Surrogate-model predictions

Crystal	Theory	Remark	Result
film of HfMo$_2$(110) (Fd$\bar{3}$m) on Ir(100) (Fm$\bar{3}$m)	ML-r2SCAN+rVV10	-	work of interfacial separation 6.08 J m-2
I4/mmm ZrH2(101) on P-62m SrP(10-10)	ML-r2SCAN+rVV10	this method failed a lab check: work of separation	work of interfacial separation 1.36 J m-2
film of VN(100) (Fm$\bar{3}$m) on YbSi$_2$(10$\bar{1}$1) (P6/mmm)	ML-r2SCAN+rVV10	-	work of interfacial separation 1.34 J m-2
film of FeRh(110) (Pm$\bar{3}$m) on GaGeTe(0001) (R$\bar{3}$m)	ML-r2SCAN+rVV10	this method failed a lab check: work of separation	work of interfacial separation 0.77 J m-2
La(111) coating on MgTiO$_3$(10$\bar{1}$4)	ML-r2SCAN+rVV10	this method failed a lab check: a work of adhesion's change between two substrates	work of separation (WoS) 1.5 J m-2
film of Ir$_2$Si(100) (Pnma) on ZnTe(100) (F$\bar{4}$3m)	ML-r2SCAN+rVV10	this method failed a lab check: work of separation	work of interfacial separation 1.93 J m-2
R-3m RbSmS2(10-14) on R-3m TlBiS2(10-14)	ML-r2SCAN+rVV10	-	work of interfacial separation 0.88 J m-2
P63/mmc ZrNi3(0001) on Pmmn Cu3Al(100)	ML-r2SCAN+rVV10	-	work of interfacial separation 3.99 J m-2
film of TiSi(001) (Pnma) on BaF$_2$(111) (Fm$\bar{3}$m)	ML-r2SCAN+rVV10	this method failed a lab check: work of separation	work of interfacial separation 1 J m-2
film of Au(111) (Fm$\bar{3}$m) on Ta$_5$Ge$_3$(110) (I4/mcm)	ML-r2SCAN+rVV10	-	work of interfacial separation 3.45 J m-2
TiAl(101) coating on Ni$_2$B(101)	ML-r2SCAN+rVV10	this method has passed no lab check, and failed one on pairs that react	work of separation (WoS) 4.54 J m-2
Pnma Cr3C(010) on R-3m Bi2Te2Se(0001)	ML-r2SCAN+rVV10	this method failed a lab check: work of separation	work of interfacial separation 2.27 J m-2
P213 PdGa(100) on R-3c GaBO3(10-14)	ML-r2SCAN+rVV10	this method failed a lab check: work of separation	work of interfacial separation 0.73 J m-2
Pm-3m LaPd3(100) on Pm-3m ScAl3(110)	ML-r2SCAN+rVV10	-	work of interfacial separation 4.08 J m-2
film of Ti$_3$AlC(100) (Pm$\bar{3}$m) on Ni$_3$Sn$_4$(100) (C2/m)	ML-r2SCAN+rVV10	-	work of interfacial separation 3.11 J m-2
film of La(100) (Fm$\bar{3}$m) on ThRh$_3$(110) (Pm$\bar{3}$m)	ML-r2SCAN+rVV10	-	work of interfacial separation 4.34 J m-2
film of ZrRh$_3$(110) (Pm$\bar{3}$m) on CrB$_4$(100) (Pnnm)	ML-r2SCAN+rVV10	-	work of interfacial separation 5.3 J m-2
film of CsAu(110) (Pm$\bar{3}$m) on BaSnO$_3$(110) (Pm$\bar{3}$m)	ML-r2SCAN+rVV10	-	work of interfacial separation 0.98 J m-2
film of Cu$_6$Sn$_5$(001) (C2/c) on ScNiSb(110) (F$\bar{4}$3m)	ML-r2SCAN+rVV10	this method failed a lab check: work of separation	work of interfacial separation 1.9 J m-2
Fm-3m Ag(100) on Pm-3m CuAu3(110)	ML-r2SCAN+rVV10	-	work of interfacial separation 2.43 J m-2
Ca(111) coating on Hf-terminated SrHfO$_3$(010)	ML-r2SCAN+rVV10	this method failed a lab check: a work of adhesion's change between two substrates	work of separation (WoS) 1.3 J m-2
film of Ir$_4$Si$_5$(100) (P2$_1$/m) on MgB$_2$(0001) (P6/mmm)	ML-r2SCAN+rVV10	-	work of interfacial separation 3.06 J m-2
film of CuCrO$_2$(1$\bar{1}$02) (R$\bar{3}$m) on AgGaSe$_2$(101) (I$\bar{4}$2d)	ML-r2SCAN+rVV10	-	work of interfacial separation 1.03 J m-2
R-3m RbLaSe2(10-14) on Fd-3m C(110)	ML-r2SCAN+rVV10	-	work of interfacial separation 0.81 J m-2
Pm-3m SrZrO3(100) on P63/mmc BN(0001)	ML-r2SCAN+rVV10	-	work of interfacial separation 0.47 J m-2
film of PtGe$_2$(101) (Pnnm) on AlP(110) (F$\bar{4}$3m)	ML-r2SCAN+rVV10	this method failed a lab check: work of separation	work of interfacial separation 1.39 J m-2
Cd(0001) coating on IrO$_2$(110)	ML-r2SCAN+rVV10	this method has passed no lab check, and failed one on pairs that react	work of separation (WoS) 1.8 J m-2
film of NbN(10$\bar{1}$2) (P$\bar{6}$m2) on ScSe(100) (Fm$\bar{3}$m)	ML-r2SCAN+rVV10	-	work of interfacial separation 2.7 J m-2
film of Ni$_2$B(211) (I4/mcm) on Sr$_3$SiO(010) (Pnma)	ML-r2SCAN+rVV10	this method failed a lab check: work of separation	work of interfacial separation 1.78 J m-2
film of LaNi$_2$(100) (Fd$\bar{3}$m) on BaTiF$_6$(01$\bar{1}$2) (R$\bar{3}$m)	ML-r2SCAN+rVV10	this method failed a lab check: work of separation	work of interfacial separation 1.19 J m-2
film of Ir$_3$Ge$_7$(110) (Im$\bar{3}$m) on RbYS$_2$(10$\bar{1}$4) (R$\bar{3}$m)	ML-r2SCAN+rVV10	this method failed a lab check: work of separation	work of interfacial separation 0.7 J m-2
film of YIr$_2$(111) (Fd$\bar{3}$m) on TmOI(001) (P4/nmm)	ML-r2SCAN+rVV10	this method failed a lab check: work of separation	work of interfacial separation 1 J m-2